Estimated by a model fitted to DFT

* SiC in P63mc, Re_Si bound to a nearest-neighbour Si vacancy, q = +3, 4H: estimated r2SCAN energy barrier for diffusion (excluding formation) 5.24 eV
* GeO2 in P3121, interstitial Nb diffusion, α-quartz, charge +3: ML-HSE06 long-range migration barrier 1.73 eV